tetragonal K2 Mn1 Si1 Te4 (I-42m) by ML-r²SCAN -> hole effective mass mh* in the (001) plane 1.2 m₀
In4TiO8 (C2/m), N on O's site by ML-r2SCAN with HSE06 band edges (remark: further charges may be stable) -> trap depth Ec − Et (0/+1) 2.4 eV
triclinic lithium copper americium oxide (Li5Cu9AmO20) (P-1) by ML-r2SCAN+U -> density ρ 5.5 g/cm^3
monoclinic Cs4 I2 O3 Zr1 (P2) by ML-r2SCAN+rVV10 -> estimated Eg (direct) 3.9 eV
CuAlS2(101) with a BaH2(001) overlayer by ML-r2SCAN+rVV10 with HSE06 band edges -> CBO (film − the substrate) 0.4 eV
cubic V-Mn-Zr compound V3Mn20Zr6 (Fm-3m) by ML-r²SCAN -> saturation magnetic polarisation Js 0.34 T
trigonal platinum manganese rhodium oxide (PtMnRhO6) (P-31c) by ML-r²SCAN -> bulk-to-shear modulus ratio 2.1
monoclinic sodium chromium vanadium selenide (Na3Cr2VSe6) (C2/m) by ML-r²SCAN -> saturation magnetic polarisation Js 0.35 T